Estimates, from a fitted model

For each compound: ML-estimated band gap [eV]; ML-estimated bulk modulus [GPa]
SrCaGeTe4, 1.0 27.7
Li2HgBr4 [I-4, #82], 3.6 16.5
Ag6Bi3As5Pb3S18, 1.5 38.8
SrHgGeTe4, 1.0 26.9
Na2Sr2SiB4S11, 3.4 30.5
Cs2Zn3Si5SO17, 6.3 55
Ga4SnTe7, 1.2 27.4
Te0.3Ti0.7O2, 3.1 110
CoAg2O2, 1.0 128
Rb2MoBr6, 1.4 13.7
Ca3IClO2, 5.4 42.7
Pb2.12Sn0.88O4, 2.6 53
K4Hf3S14, 2.6 29.2
Eu4Ge3Se6O6, 1.5 67
Hg3Au2(SCl4)2 [C2/m], 2.9 18.4
Al0.85Ga0.15As, 2.2 74
Cs3.2Rb0.8HgSe4HO0.5, 1.8 15.7
Sb2O2.89S0.11, 3.1 29.2
N2SiF3, 7.6 10.1
Na2Cu3P4O12F4, 3.1 40.2
Ge0.09Sn0.91S, 1.2 33.4
Na7MgAs3, 1.2 28.3
NiHgAs2O7, 2.9 90
CsEuSbS3, 1.5 24.4